Output of a DFT surrogate for real and hypothetical materials (not first-principles results)

ML-r2SCAN+rVV10 with HSE06 band edges run on F-43m CdSe (110) on a C2/c Ta2O5 (110) substrate finished: barrier height for holes going from CdSe to Ta2O5 = 1.73 eV
ML-r2SCAN+rVV10 run on Fm-3m NbC(100) on Fm-3m NaCl(100), fit 2 (remark: this method failed a lab check) finished: W_sep = 0.41 J m⁻²
ML-r2SCAN with HSE06 band edges run on Ra3Ca4O7 (Immm), O vacancy, in the growth that favours it most (remark: further charges may be stable) finished: formation energy with the Fermi level at midgap = -0.77 eV
ML-r2SCAN+rVV10 run on amorphous Si72Ti28 oxide (remark: a learned potential made the glass) finished: Young's modulus E = 63 GPa
ML-DFT-HSE06 run on barium praseodymium lutetium oxide BaPr2Lu2O7 (No. 36) finished: optical dielectric constant = 3.94
ML-DFT-r2SCAN run on Ir3GeTe (No. 129), (110) slab finished: E_ads(S) from r2SCAN = -1.33 eV
ML-DFT-r2SCAN run on crystalline Zr3TaN4 on an Al2O3 substrate, interfacial oxygen 7 nm⁻² (remark: a learned potential made the glass) finished: work of separation W_sep without relaxation = 4.22 J m⁻²
ML-DFT-r2SCAN run on intermetallic Ca2CdSn5 (No. 55) finished: Drude plasma frequency = 5.44 eV
ML-r2SCAN+rVV10 run on monolayer WSi2N4 on IrO2(110) finished: ideal work of separation (unrelaxed) = 0.55 J m⁻²
ML-DD-RSH-CAM run on ordered SrTe0.5Se0.5 (No. 160), substitutional lithium impurity at the strontium site (remark: further charges may be stable) finished: (0/-) level relative to the valence band maximum = 0.49 eV
ML-DFT-r2SCAN run on TeH30C18SN6O12 (No. 1) finished: optical dielectric constant = 2.78
ML-DFT-r2SCAN run on intermetallic YMgPdAl (No. 47) finished: bulk modulus B0 = 77 GPa
ML-DFT-r2SCAN run on Yb2Mn12P7 (P6/mmm) finished: ΔHf = -0.69 eV/atom
ML-r2SCAN+rVV10 with HSE06 band edges run on P6_3mc InN (10-10) on a Fm-3m LiBr (100) substrate finished: barrier height for holes going from InN to LiBr = 1.19 eV
ML-r2SCAN+rVV10 run on silver tin beryllium telluride AgSnBeTe3 (No. 164), (10-12) slab finished: vacuum work function = 5.01 eV
ML-r2SCAN+rVV10 run on C8H12Cl2O4 (No. 14), (021) slab finished: surface formation energy = 0.16 J m⁻²
an ML model of the study of a defect (r2SCAN, against HSE06's band edges, with one trapped carrier's self-interaction removed) run on palladium zirconium oxide PdZr15O32 (No. 1), interstitial zinc atom (remark: further charges may be stable) finished: energy of formation of the defect with the Fermi energy at the gap centre, in the growth limit that favours it = 1.92 eV
ML-DFT-HSE06 run on CsHf3Sc7Sn3O23 (No. 45), vacant oxygen site (remark: further charges may be stable) finished: (+/0) level relative to the valence band maximum = 3.10 eV
ML-r2SCAN+rVV10 run on R-3m NiCl2(0001) on P42/mnm ZnF2(101) (remark: this method failed a lab check) finished: W_sep = 0.25 J m⁻²
ML-DFT-HSE06 run on calcium tin platinum oxide Ca4SnPtO7 (No. 167), (01-12) slab, from the bulk band edges finished: VBM depth below vacuum = 3.93 eV
ML-DFT-HSE06 run on hexagonal potassium antimonide, substitutional tungsten impurity at the antimony site (remark: further charges may be stable) finished: (+/0) level relative to the valence band maximum = 0.67 eV
ML-DFT-r2SCAN run on Au7P10I (No. 5) finished: ΔHf = -0.19 eV/atom
ML-DFT-r2SCAN run on Rb3FeO3 (C2/m) finished: isotopically pure average lattice thermal conductivity at 300 K (r2SCAN, BTE) = 0.98 W/mK
ML-r2SCAN+rVV10 run on Na8Li8Zn7CdTe16 (No. 10) finished: mh = 0.69 m0